These calculated values have been blurred a little, so none is exact.

The shift of the band offsets (In0.5Ga0.5As less InP) that approximate r²SCAN assigns to the Fe-for-Ga or Fe-for-In substitution at the heterointerface of In0.5Ga0.5As on (001)-oriented InP (1.43×10¹⁴ atoms/cm²) is about -0.02 eV.
Evaluating the shift of the band offsets (Si0.75Ge0.25 less Si) for Pb substituting for Ge or Si at the Si0.75Ge0.25/Si(001) heterointerface (0.84×10¹⁴ atoms/cm²) (remark: the alloy is an ordered stand-in) with approximate r²SCAN gives about 0.01 eV.
Approximate r²SCAN predicts the shift of the band offsets (Al0.25Ga0.75N less GaN) for the Mn-for-Al or Mn-for-Ga substitution at the heterointerface of Al0.25Ga0.75N on (0001)-oriented GaN (2.85×10¹⁴ atoms/cm²) to be about 0.11 eV.
The shift of the band offsets (Ge less Si0.25Ge0.75) for O_i at the Ge/Si0.25Ge0.75(001) heterointerface (1.59×10¹⁴ atoms/cm²) (remark: the alloy is an ordered stand-in), according to approximate r²SCAN, is -0.05 eV.
For the In-for-Al or In-for-Ga substitution at the heterointerface of Al0.5Ga0.5As on (001)-oriented GaAs (1.56×10¹⁴ atoms/cm²), approximate r²SCAN gives the shift of the band offsets (Al0.5Ga0.5As less GaAs) as 0.00 eV.
With approximate r²SCAN, the shift of the band offsets (In0.25Ga0.75As less GaAs) for the N-on-As substitutional defect at the interface of In0.25Ga0.75As on (001)-oriented GaAs (1.56×10¹⁴ atoms/cm²) is 0.07 eV.
Approximate r²SCAN shift of the band offsets (Si0.5Ge0.5 less Si) for C substituting for Ge or Si at the Si0.5Ge0.5/Si(001) heterointerface (0.84×10¹⁴ atoms/cm²) (remark: the alloy is an ordered stand-in): about -0.01 eV.
Modelling the oxygen interstitial defect at the interface formed by Si0.5Ge0.5 on the (110) face of silicon (1.19×10¹⁴ atoms/cm²) (remark: the alloy is an ordered stand-in) with approximate HSE, one finds that the shift of the band offsets (Si0.5Ge0.5 less Si) is about 0.0 eV.
If you need the shift of the band offsets (In0.5Al0.5As less In0.5Ga0.5As) for Fe in place of Al, Ga or In at the interface of In0.5Al0.5As on In0.5Ga0.5As(001) (1.44×10¹⁴ per cm²), approximate HSE gives about 0.02 eV.
With approximate HSE, the shift of the band offsets (Si0.5Ge0.5 less Ge) for C in place of Ge or Si at the interface of Si0.5Ge0.5 on Ge(001) (1.55×10¹⁴ per cm²) (remark: the alloy is an ordered stand-in) is 0.0 eV.
Note on C substituting for Ge or Si at the Si0.75Ge0.25/Si(001) heterointerface (0.42×10¹⁴ atoms/cm²) (remark: the alloy is an ordered stand-in): shift of the band offsets (Si0.75Ge0.25 less Si) with approximate r²SCAN is 0.01 eV.
As for the Sb-on-As substitutional defect at the interface of Al0.5Ga0.5As on (001)-oriented GaAs (1.56×10¹⁴ atoms/cm²), the shift of the band offsets (Al0.5Ga0.5As less GaAs) with approximate HSE comes out at about 0.00 eV.
